According to ML-r2SCAN+rVV10, the sinoite-type Si2N2O(110)/Al3Sc(111) interface (remark: this method failed a lab check) has an adhesion energy W_ad (capped at twice the metal's surface energy) of 1.74 J/m^2.
At the ML-r2SCAN+rVV10 level, the rock salt-type VN(110)/Cu(111) interface (remark: this method failed a lab check) shows an adhesion energy W_ad (capped at twice the metal's surface energy) of 2.81 J/m^2.
At the ML-r2SCAN+rVV10 level, the Hf-terminated aluminium diboride-type HfB2(0001)/Rh(001) interface (remark: this method failed a lab check) shows an adhesion energy W_ad (capped at twice the metal's surface energy) of 6.1 J/m^2.
At the ML-r2SCAN+rVV10 level, Pt(111) on CoSi(110) (FeSi structure) (remark: this method failed a lab check) shows an adhesion energy W_ad (capped at twice the metal's surface energy) of 3.94 J/m^2.
According to ML-r2SCAN+rVV10, the antifluorite-type Li2O(111)/Co(0001) interface (remark: this method failed a lab check) has an adhesion energy W_ad (capped at twice the metal's surface energy) of 0.66 J/m^2.
At the ML-r2SCAN+rVV10 level, Mo(110) on BaO-ended BaZrO3(001) (cubic perovskite structure) (remark: this method failed a lab check) shows an adhesion energy W_ad (capped at twice the metal's surface energy) of 0.97 J/m^2.
According to ML-r2SCAN+rVV10, the TiAl-terminated antiperovskite-type Ti3AlN(001)/Cd(0001) interface (remark: this method failed a lab check) has an adhesion energy W_ad (capped at twice the metal's surface energy) of 0.91 J/m^2.
At the ML-r2SCAN+rVV10 level, the β-YF3-type YF3(010)/Ce(111) interface (remark: this method failed a lab check) shows an adhesion energy W_ad (capped at twice the metal's surface energy) of 0.65 J/m^2.